Surrogate-model predictions

Formula  Symmetry  Case  Method  Result
In2O3  -  vacancy-assisted C on O sites (with V_O) [+2], bixbyite  ML-r2SCAN  hopping barrier for long-range diffusion 1.75 eV
Sc2O3  Ia-3  Re_int carrying total charge 0, bixbyite  ML-predicted HSE06  kinetic barrier to long-range diffusion 1.97 eV
CdTe  F-43m  Sb migration by the interstitial mechanism, zinc-blende, charge 0  ML-HSE06  kinetic barrier to long-range diffusion 0.65 eV
Y2O3  Ia-3  +1 state of interstitial Cl atoms, bixbyite  ML-predicted HSE06  migration enthalpy 1.81 eV
ZrSiO4  -  interstitially diffusing Ca with charge +2, zircon-type  estimated HSE06  migration barrier 0.32 eV
TiO2  -  interstitial Al atoms, q = +1, rutile  estimated r2SCAN  migration barrier 1.23 eV
TiSi2  -  F(Ti) diffusing via V(Ti), C54  ML-estimated r2SCAN  long-range migration barrier 3.37 eV
LaAlO3  R-3c  interstitially diffusing Be with charge +2, rhombohedral  estimated r2SCAN  long-range migration barrier 1.17 eV
ZnSe  F-43m  Ge_i, q = +2, zinc-blende  estimated HSE06  energy barrier for diffusion (excluding formation) 0.94 eV
GaAs  -  Fe on the Ga site paired with a Ga vacancy with charge -3, zinc-blende  ML-estimated HSE06  rate-limiting migration barrier 2.01 eV
cuprite Cu2O  -  interstitially diffusing Be in charge state 0  ML-predicted r2SCAN  long-range migration barrier 0.78 eV
GaP  -  vacancy-assisted O on P sites (with V_P) in the -2 charge state, zinc-blende  ML-predicted r2SCAN  activation energy for migration 2.81 eV
ZnO  -  Mo(i)^+3, wurtzite  ML-predicted HSE06  long-range migration barrier 1.33 eV
zinc-blende ZnS  -  interstitial Ag atom in charge state +2  ML-r2SCAN  hopping barrier for long-range diffusion 0.43 eV
HfSiO4  I41/amd  Zn migration by the interstitial mechanism, zircon-type, charge +1  surrogate r2SCAN  migration barrier 0.17 eV
SiC  P63mc  diffusing N interstitials, q = +3, 4H  ML-predicted r2SCAN  migration barrier 1.74 eV